ML estimates for possibly hypothetical materials

| Formula | Method | Remark | Unrelaxed W_sep [J/m2] |
|---|---|---|---|
| CaGa/a-ZrO2 stack, with 7 O/nm² at the interface | ML-DFT (r2SCAN) | a learned potential made the glass | 3.21 |